Surrogate-model predictions

formula & symmetry & system & theory & remark & result \\
\hline
monoclinic HfO2 & - & Na_Hf-Sn_Hf pair & surrogate HSE06 & shallow levels aren't counted & transition level above valence band (-1/-3) 1.73 eV \\
α-Al2O3 & R-3c & nearest-neighbour pair of F on the O sublattice and interstitial Al & estimated HSE06 & shallow levels aren't counted & energy of the +2/0 transition above the valence band top 6.43 eV \\